Estimates from a network trained on simulations for possibly hypothetical materials (not first-principles results):

Within ML-r²SCAN+rVV10, a-Se$_{61}$As$_{21}$Sb$_{18}$ (remark: a learned potential made the glass) is found to have a formation energy per atom (E$_{form}$) of -0.09 eV/atom. Substitutional sulfur on the oxygen site in triclinic triarsenic acid (P$\bar{1}$) was studied in ML-hybrid DFT (HSE06) (remark: further charges may be stable), where its (0/+1) charge transition level above the VBM equals 1.60 eV. Within ML-HSE06+SOC, GaAs$_{1-x}$P$_{x}$ (x = 0.5)/In$_{x}$Ga$_{1-x}$As (x = 0.3125) grown on AlP$_{0.25}$Sb$_{0.75}$(001) (remark: this method failed a lab check) is found to have a conduction band step from GaAs$_{0.5}$P$_{0.5}$ to In$_{0.3125}$Ga$_{0.6875}$As of -0.35 eV. Y3Ni4B4C3 (I4/mmm) was studied in ML-DFT (r2SCAN), where its shear modulus G equals 93 GPa. RbSc2AgS4 (Cmcm) was studied in ML-r²SCAN+rVV10, without spin-orbit coupling, averaged at 300 K, over all directions, where its average hole effective mass equals 0.74 m0. YHfPt2Sn2 (P-3m1) was studied in ML-DFT (r2SCAN), where its ΔE$_{f}$ equals -1.00 eV/atom. The (10$\bar{1}$4) facet of rhombohedral Er$_{2}$TeS (R3m) was studied in ML-DFT (r2SCAN), where its γ$_{surf}$ equals 0.86 J/m². monoclinic BiS$_{2}$(10$\bar{1}$) covered by trigonal HfS$_{2}$(0001) was studied in ML-r²SCAN+rVV10 with HSE06 band edges, where its valence band step from BiS$_{2}$ to HfS$_{2}$ equals -1.03 eV. tetragonal Sr$_{2}$TiO$_{3}$Br$_{2}$ (P4/nmm) was studied in ML-DFT (r2SCAN), where its electronic part of the relative permittivity (ε$_{el}$) equals 3.79. Mg2SbN3 (Cmc21) was studied in ML-DFT (r2SCAN) (remark: without LO-TO splitting), where its highest-frequency Γ mode without LO–TO splitting equals 727 cm⁻¹. The (010) facet of orthorhombic Ca$_{4}$Sn$_{3}$O$_{10}$ (Cmce) was studied in ML-DFT (r2SCAN), where its valence band maximum below the vacuum level equals 5.28 eV. Within ML-DFT (r2SCAN), nickel containing dissolved magnesium at 500 kelvin is found to have a free energy of solute segregation to grain boundaries of -0.58 eV. Within ML-HSE06+SOC, In$_{x}$Ga$_{1-x}$As (x = 0.1875)/In$_{0.1875}$Al$_{0.1875}$Ga$_{0.625}$As grown on Ge(110) (remark: this method failed a lab check) is found to have a conduction band step from In$_{0.1875}$Ga$_{0.8125}$As to In$_{0.1875}$Al$_{0.1875}$Ga$_{0.625}$As of 0.18 eV. HfWO5 (P4/n) was studied in ML-DFT (r2SCAN), where its ΔE$_{f}$ equals -2.88 eV/atom. amorphous Co$_{58}$Al$_{29}$Zr$_{13}$ alloy was studied in ML-DFT (r2SCAN) (remark: a learned potential made the glass), where its mass density (ρ) equals 6.74 g/cm^3. Within ML-r²SCAN with HSE06 band edges, a film of CoGa$_{3}$ on AlGaN$_{2}$(10$\bar{1}$0) (remark: this method failed a lab check) is found to have an electron Schottky barrier of 1.85 eV. Sr2Zn4Fe16IrRu (P31m) was studied in ML-DFT (r2SCAN), where its plasma frequency ω$_{p}$ equals 2.91 eV. cubic GaP(110) with a tetragonal YPO$_{4}$(110) overlayer was studied in ML-r²SCAN+rVV10 (remark: this method failed a lab check), where its separation work equals 0.59 J/m². Sc3Nb on amorphous ZrO2 with 7 O/nm² between them was studied in ML-DFT (r2SCAN) (remark: a learned potential made the glass; this method failed a lab check), where its effective work function (EWF) equals 3.50 eV. Within ML-hybrid DFT (HSE06), MgSnV2O7 (P21/c) is found to have a predicted VBM–CBM gap of 2.74 eV. the α-cristobalite-type SiO$_{2}$(101)–Ce(001) interface was studied in ML-r²SCAN+rVV10 with HSE06 band edges, where its electron Schottky barrier equals 2.36 eV. bilayer TaOF$_{3}$ was studied in ML-r²SCAN+rVV10 (remark: this method failed a lab check), where its interfacial work of separation equals 0.387 J/m². Zn$_{x}$Cd$_{1-x}$Se (x = 0.6875)/Cd$_{0.0625}$Mg$_{0.9375}$S$_{0.8125}$Se$_{0.1875}$ grown on Zn$_{0.75}$Cd$_{0.25}$Se(001) was studied in ML-HSE06+SOC (remark: this method failed a lab check), where its valence band step from Cd$_{0.0625}$Mg$_{0.9375}$S$_{0.8125}$Se$_{0.1875}$ to Zn$_{0.6875}$Cd$_{0.3125}$Se equals 1.22 eV. A dilute Zr solute in Ca (Fm-3m) was studied in ML-DFT (r2SCAN), where its solution energy referenced to the solute's elemental chemical potential equals 1.13 eV. Within ML-hybrid DFT (HSE06), amorphous Mg51Si42Ti7 oxide (remark: a learned potential made the glass) is found to have a predicted electronic band gap taking tail states into account of 4.71 eV. IrCu2 (C2/m) was studied in ML-DFT (r2SCAN), where its resistivity ρ at 300 K equals 12.2 micro-ohm cm. Within ML-r²SCAN+rVV10, amorphous P65Nb35 oxide (remark: a learned potential made the glass) is found to have a formation energy per atom (E$_{form}$) of -2.45 eV/atom. monoclinic Te$_{2}$O$_{5}$(001) with a hexagonal WSe$_{2}$(0001) overlayer was studied in ML-r²SCAN+rVV10 (remark: this method failed a lab check), where its separation work equals 0.27 J/m². Within ML-hybrid DFT (HSE06), F on S's site in Na3Ca2SbS6 (Cm) (remark: further charges may be stable) is found to have a (−1/0) charge transition level above the VBM of 1.56 eV. amorphous Fe$_{41}$Co$_{33}$B$_{20}$Hf$_{6}$ alloy was studied in ML-DFT (r2SCAN) (remark: a learned potential made the glass), where its mass density (ρ) equals 8.55 g/cm^3. Within ML-r²SCAN+rVV10, rhombohedral Cu$_{2}$In$_{3}$Se$_{3}$ (R$\bar{3}$) is found to have a ΔE$_{f}$ of -0.33 eV/atom. monoclinic ScHf$_{2}$TaC$_{4}$ (P2/m) was studied in ML-DFT (r2SCAN) (remark: without LO-TO splitting), where its highest-frequency Γ mode without LO–TO splitting equals 695 cm⁻¹.